Surrogate-model predictions

ML-r2SCAN+rVV10 predicts that NbSe₃(101̄) deposited on V(110) has a work of separation of 2.56 J/m².

ML-r2SCAN+rVV10 gives LaGa₂(101̄1) deposited on RuSi(110) (remark: this method failed a lab check: work of separation) a work of separation of 2.7 J/m².

ML-r2SCAN+rVV10 predicts that Y₅Si₃(0001) deposited on InAs(111)A (remark: this method failed a lab check: work of separation) has a work of separation of 2.18 J/m².

ML-r2SCAN+rVV10 predicts that P-62m Pt2Ge(11-21) on Fd-3m SrPd2(111) has a work of separation of 2.49 J/m².

ML-r2SCAN+rVV10 gives AlAsO₄(011̄2) deposited on MgWO₄(010) a work of separation of 0.97 J/m².

ML-r2SCAN+rVV10 predicts that P4/nmm PrSF(001) on R-3m RbTbS2(10-11) has a work of separation of 0.41 J/m².

ML-r2SCAN+rVV10 predicts that AgI(110) deposited on Cu₃TaSe₄(110) has a work of separation of 0.53 J/m².

ML-r2SCAN+rVV10 predicts that I4/mmm ZrH2(101) on Pnnm InS(100) (remark: this method failed a lab check: work of separation) has a work of separation of 0.86 J/m².

ML-r2SCAN+rVV10 gives the interface between Cu(111) and N-terminated TaN(112̄1) (ε-TaN structure) (remark: this method has passed no lab check, and failed one on pairs that react) a work of separation of 2.4 J/m².

ML-r2SCAN+rVV10 gives P63/mmc Ti2AlN(0001) on Pnma Fe3C(010) a work of separation of 4.87 J/m².

ML-r2SCAN+rVV10 predicts that Pnma FeB(001) on Fm-3m Li2Se(110) (remark: this method failed a lab check: work of separation) has a work of separation of 0.9 J/m².

ML-r2SCAN+rVV10 predicts that WP₂(010) deposited on Ba₂TiO₄(001) (remark: this method failed a lab check: work of separation) has a work of separation of 0.55 J/m².

ML-r2SCAN+rVV10 predicts that LaScO₃(001) deposited on perovskite CaSnO₃(001) has a work of separation of 3.27 J/m².

ML-r2SCAN+rVV10 predicts that Sr₄As₂O(001) deposited on SiC₂N₄(100) has a work of separation of 0.77 J/m².

ML-r2SCAN+rVV10 gives Zr₅Si₃(101̄0) deposited on SnSe(100) (Pnma) (remark: this method failed a lab check: work of separation) a work of separation of 2.37 J/m².

ML-r2SCAN+rVV10 predicts that Ir(111) deposited on BaMg₂Sb₂(0001) (remark: this method failed a lab check: work of separation) has a work of separation of 2.32 J/m².

ML-r2SCAN+rVV10 gives ZrB₂(0001) deposited on K₂Te(110) (remark: this method failed a lab check: work of separation) a work of separation of 1.02 J/m².

ML-r2SCAN+rVV10 gives Ni₂Si(100) deposited on CaF₂(110) (remark: this method failed a lab check: work of separation) a work of separation of 0.83 J/m².

ML-r2SCAN+rVV10 gives NbO(100) deposited on TaB₂(101̄1) a work of separation of 3.69 J/m².

ML-r2SCAN+rVV10 predicts that P4/mmm NbIr(101) on P63/mmc Co(10-10) has a work of separation of 4.52 J/m².

ML-r2SCAN+rVV10 gives Ti₃Ge(110) deposited on LaMg₃(110) a work of separation of 2.18 J/m².

ML-r2SCAN+rVV10 gives SmRh(100) deposited on ferroelectric orthorhombic ZrO₂(100) (remark: this method failed a lab check: work of separation) a work of separation of 2.32 J/m².

ML-r2SCAN+rVV10 gives I4/mcm Zr2Ni(110) on P4/mmm TiAl(001) a work of separation of 3.69 J/m².

ML-r2SCAN+rVV10 predicts that Pd(111) deposited on NdHg(100) has a work of separation of 3.95 J/m².